Calculated results with some random noise added

According to approximate HSE06, Ti on the Si site next to a missing C atom in 4H-carborundum (space group P63mc) has a transition level above valence band (-1/-2) of 2.19 eV.
According to approximate HSE06, Nb on the Hf site next to Sr on the Hf site in monoclinic hafnium(IV) oxide (space group P21/c) (remark: the host may rearrange around Nb_Hf–Sr_Hf(+2); a lower state of Nb_Hf–Sr_Hf(+2) may be missing; the host may rearrange around Nb_Hf–Sr_Hf(+1)) has a transition level above valence band (+2/+1) of 0.47 eV.
According to approximate HSE06, Mg on the Al site next to a missing Al atom in α-aluminum(III) oxide (space group R-3c) (remark: Mg_Al–v_Al(+1) can rearrange into a lower defect; the host may rearrange around Mg_Al–v_Al(+1); Mg_Al–v_Al(0) can rearrange into a lower defect; Mg_Al–v_Al can rearrange into a lower defect) has a transition level above valence band (+1/0) of 0.54 eV.
According to approximate HSE06, Ga on the Si site next to a Li interstitial in α-quartz silicon(IV) oxide (remark: Ga_Si–Li_i can rearrange into a lower defect) has a transition level above valence band (+1/0) of 0.25 eV.